# A fitted model's guesses

* In2Rh3O8 (space group #12): ML-DFT (r2SCAN) plasma frequency 0.8 eV
* ordered Hf3As0.375P2.625Pd4 (space group #62): ML-DFT (r2SCAN) bulk modulus 172 GPa
* CaZnF4(001) (I41/a)/CaO(100) (Fm-3m) heterojunction: ML-r2SCAN+rVV10 with HSE06 band edges valence offset (film less substrate) -3.7 eV
* Al2Ge2O7(100) (C2/c) covered by Ti2AlC(0001) (P63/mmc): ML-r2SCAN+rVV10 (remark: this method failed a lab check) work of separation 4.1 J/m²
* YCuSe2 (space group #14), Y-site vacancy: ML-hybrid DFT (HSE06) (remark: further charges may be stable) transition level above valence band (0/-1) 0.1 eV
* (1 1 2) LiMg2GaTe4 surface (space group #82): ML-DFT (r2SCAN) surface energy 0.4 J/m²
* amorphous Hf79Ti11La10 oxide: ML-r2SCAN with HSE06's shift (remark: a learned potential made the glass; this method failed a lab check) predicted Tauc gap 4.5 eV
* AgHg2AlTe4 (space group #121), N-on-Te substitution: ML-r2SCAN+rVV10 with HSE06 band edges (remark: further charges may be stable) transition level above valence band (0/-1) 0.0 eV
* Zr5Pt (space group Cmmm), (021) surface: ML-DFT (r2SCAN) work function 3.4 eV
* ZnC (space group R-3), (0001) surface: an ML model of the study of adsorption in HSE06 (starting from r2SCAN's structures) adsorption energy of H by HSE06 0.1 eV
* LiF(100) (Fm-3m)/PbSe(100) (Fm-3m) heterojunction: ML-r2SCAN+rVV10 with HSE06 band edges valence offset (film less substrate) -5.2 eV
* Ca2PI(10-14) (R-3m)/Ga2AsP(001) (P-4m2) [zincblende (100)] heterojunction: ML-r2SCAN+rVV10 with HSE06 band edges valence offset (film less substrate) -0.5 eV
* single-layer Bi2Te3 supported on Ta(111): ML-r2SCAN+rVV10 with HSE06 band edges (remark: this method failed a lab check) electron barrier -0.6 eV
* CoAl(110) on Ta2Si(112) (CuAl2 structure): ML-r2SCAN+rVV10 (remark: this method failed a lab check) work of separation 3.9 J/m²
* Tl2BeF4(001) (Pnma)/BaTiO3(11-20) (R3m) heterojunction: ML-r2SCAN+rVV10 with HSE06 band edges valence offset (film less substrate) -0.4 eV
* YRhTiO5 (space group C2): ML-DFT (r2SCAN) electronic permittivity 6.3
* CaCo2NiAgP2 (space group #129): ML-DFT (r2SCAN) predicted band gap 0.0 eV
* Y3Au3Bi4 (space group #220), H interstitial defect, Δμ at the growth limit of lowest defect ΔHf: ML-r2SCAN+rVV10 with HSE06 band edges (remark: further charges may be stable) formation energy with Fermi level in mid gap 1.5 eV
* amorphous Sr39Si37Y20Ti4 oxynitride with 31% N: an ML model of a learned potential density 4.0 g/cm³
* BaSn0.75Ge0.25O3/KNbO3 on a (001) Ba0.5Sr0.5ZrO3 substrate: an ML model of a dielectric-dependent hybrid with spin–orbit coupling (remark: this method failed a lab check) electron barrier from the first layer into the second 0.7 eV
* glassy germanium yttrium lanthanum oxide (Ge0.72Y0.17La0.11O1.86): ML-DFT (r2SCAN) (remark: a learned potential made the glass) formation energy -2.5 eV/atom
* Zn2BeSe3 (space group #36): ML-DFT (r2SCAN) mean lattice thermal conductivity with one isotope of each element at 300 K by the Boltzmann equation in r2SCAN 15 W/(m K)
* glassy aluminum strontium oxide (Al0.53Sr0.47O1.265): ML-r2SCAN+rVV10 (remark: a learned potential made the glass) density 3.7 g/cm³
* PdSeO (space group #19): ML-r2SCAN+rVV10 hole mass 1.1 m_e